# Neural-network predictions for possibly hypothetical materials (not simulated directly)

ML-DFT (r2SCAN) run on glassy Si-Y-O (cation ratio Si:Y = 93:7) (remark: a learned potential made the glass) finished: energy of formation = -2.97 eV/atom
ML-DFT (r2SCAN) run on LaNi2Ti5 (Immm) finished: shear modulus G = 41.8 GPa
ML-DFT (r2SCAN) run on As2BaCu2La (P-3m1) finished: ΔHf = -1.00 eV/atom
ML-DD-RSH-CAM run on Cu2WS4 (copper tungsten sulfide) (I-42m), hydrogen at an interstitial site (remark: further charges may be stable) finished: (+1/0) CTL above the VBM = 1.43 eV
ML-r²SCAN+rVV10 run on P (elemental phosphorus) (Cmce), dilute substitutional boron impurity finished: heat of solution ΔH_sol from the pure element = 0.88 eV
ML-r²SCAN+rVV10 run on C5H5NICl (pyridine iodine monochloride) (P-1) finished: ΔHf = -0.09 eV/atom
ML-r²SCAN+rVV10 with HSE06 band edges run on α-In2Se3 monolayer (octahedral In down) in contact with Y(0001) (remark: this method failed a lab check) finished: Ec − EF at the interface = 0.05 eV
an ML model of a learned potential run on glassy Se-S-P (16 at.% S and 11 at.% P, balance Se) finished: dens. = 3.64 g/cm³
ML-DFT (r2SCAN) run on Hf2N7Sc6 (P-3m1) finished: resistivity ρ at 300 K = 22.7 μΩ-cm
ML-r²SCAN+rVV10 run on Ba(110)/MgF2(110) (rutile structure) (remark: this method failed a lab check) finished: W_sep = 0.68 J/m²
ML-r²SCAN+rVV10 with HSE06 band edges run on Sb2Te2Se(0001) grown on Ga2AsP(112) [zincblende (110)], fit 2 finished: valence band step from Ga2AsP to Sb2Te2Se = 0.34 eV
ML-DFT (r2SCAN) run on Ba6CuNi (P-31c), neutral nickel vacancy, at the Ni-rich extreme finished: E_form = 0.05 eV
ML-DFT-PBEsol run on GaAuPd2 (P4/mmm), (221) surface finished: specific surface energy = 1.43 J/m²
ML-r²SCAN+rVV10 run on glassy Ba-Sb-Te (39 at.% Sb and 22 at.% Te, balance Ba) (remark: a learned potential made the glass) finished: elastic modulus = 29.1 GPa
ML-DFT (r2SCAN) run on IrRh gate electrode on a-Al2O3 (remark: a learned potential made the glass; this method failed a lab check) finished: EWF = 4.89 eV
ML-DFT (r2SCAN) run on AgSb gate electrode on a-Al2O3 (remark: a learned potential made the glass; this method failed a lab check) finished: EWF = 4.41 eV
ML-DFT (r2SCAN) run on In4O8Si (C2/m) finished: electron band mass = 0.29 m0
ML-DFT (r2SCAN) run on Ir (Fm-3m), dilute Ag solute finished: heat of solution ΔH_sol from the pure element = 1.61 eV
ML-DFT (r2SCAN) run on CaPtS6Sr3 (R-3c), neutral strontium vacancy, at the Sr-rich extreme finished: E_form = 7.17 eV
ML-DFT (r2SCAN) run on CaPtSZn(101) surface (P422) finished: work function φ = 3.84 eV
ML-r²SCAN+rVV10 run on LiInCu2Pt3Se2 (Pnma) finished: predicted bandgap energy = 0.00 eV
an ML model of a dielectric-dependent hybrid with spin–orbit coupling run on β-(Al0.375Ga0.625)2O3/β-(Al0.625Ga0.375)2O3 heterojunction, strained to β-Al0.5Ga1.5O3 (010) (remark: this method failed a lab check) finished: conduction band step from β-Al0.75Ga1.25O3 to β-Al1.25Ga0.75O3 = 0.53 eV
ML-r²SCAN with hybrid band edges run on a-Sn0.9Hf0.1O2/MoS2 monolayer stack (remark: a learned potential made the glass; this method failed a lab check) finished: conduction band step from MoS2 to Sn0.9Hf0.1O2 = -1.22 eV
ML-DFT (r2SCAN) run on BaLa2Zn6 (P6/mmm) finished: predicted bandgap energy = 0.00 eV
ML-DFT (r2SCAN) run on Al2Mg6N11NbP2 (Pmn2_1) finished: static relative permittivity = 9.3
ML-DD-RSH-CAM run on AuCaInO4 (P4_332), lanthanum substitutional on calcium (remark: further charges may be stable) finished: (+1/0) CTL above the VBM = 3.44 eV
ML-DFT (r2SCAN) run on Ag6S4Te2Tl3(01-1) surface (P-1) finished: work function φ = 4.93 eV
ML-HSE06 with spin–orbit coupling run on InPSb (Sb fraction 0.25)/In0.375Al0.25Ga0.375Sb heterojunction, strained to GaAs (001) (remark: this method failed a lab check) finished: valence band step from In0.375Al0.25Ga0.375Sb to InP0.75Sb0.25 = -0.74 eV
ML-DFT (r2SCAN) run on FeSe2Zn (I-42d), temperature: 300 finished: isotopically pure average lattice thermal conductivity at 300 K (r2SCAN, BTE) = 14.4 W m-1 K-1
ML-r²SCAN and r²SCAN+rVV10 run on S3SnTl2 (P-1) finished: static relative permittivity = 20.8
ML-HSE06 with spin-orbit coupling where it matters, over all directions run on Ca2CdS3 (Cmc2_1) finished: electron band mass = 0.37 m0
ML-r²SCAN with HSE06 band edges run on RhSn2 on AlP(110) (remark: this method failed a lab check) finished: Ec − EF at the interface = 0.88 eV